{"formula": "zinc metaarsenite (ZnAs2O4)", "sg": "P4_2/mbc", "case": "T = 300 K", "xc": "ML-DFT-r2SCAN", "median lifetime of heat-carrying phonons [ps]": 6.7}
{"formula": "Nb2Zr2MgBa4O14", "sg": "I4/mmm", "case": "T = 300 K", "xc": "ML-DFT-r2SCAN", "median lifetime of heat-carrying phonons [ps]": 3.65}
{"formula": "Lu2O2Te", "sg": "P-3m1", "case": "T = 300 K", "xc": "ML-DFT-r2SCAN", "median lifetime of heat-carrying phonons [ps]": 13.1}
{"formula": "chalcopyrite CdSiSb2", "case": "T = 300 K", "xc": "ML-r2SCAN+rVV10", "median lifetime of heat-carrying phonons [ps]": 90}
{"formula": "Zn8SSe7", "sg": "F-43m", "case": "at 300 K", "xc": "ML-DFT-r2SCAN", "median lifetime of heat-carrying phonons [ps]": 75}
{"formula": "BiSr3O5", "sg": "P-1", "case": "T = 300 K", "xc": "ML-r2SCAN+U", "median lifetime of heat-carrying phonons [ps]": 7.2}
{"formula": "NiMnF5", "sg": "P-4m2", "case": "T = 300 K", "xc": "ML-r2SCAN+U", "median lifetime of heat-carrying phonons [ps]": 2.70}
{"formula": "W3Tl3Mn2Cl12O7", "sg": "Pm", "case": "T = 300 K", "xc": "ML-r2SCAN+U", "median lifetime of heat-carrying phonons [ps]": 2.28}
{"formula": "WFe2O4", "sg": "I4_1/a", "case": "T = 300 K", "xc": "ML-r2SCAN+U", "median lifetime of heat-carrying phonons [ps]": 14.6}
{"formula": "ZrMnLa2O6", "sg": "P2_1/c", "case": "T = 300 K", "xc": "ML-r2SCAN+U", "median lifetime of heat-carrying phonons [ps]": 11.1}
{"formula": "CaNd2MgO5", "sg": "I4/mcm", "case": "T = 300 K", "xc": "ML-DFT-r2SCAN", "median lifetime of heat-carrying phonons [ps]": 2.99}
{"formula": "MnNaCs2F6", "sg": "I4/mmm", "case": "T = 300 K", "xc": "ML-r2SCAN+U", "median lifetime of heat-carrying phonons [ps]": 7.2}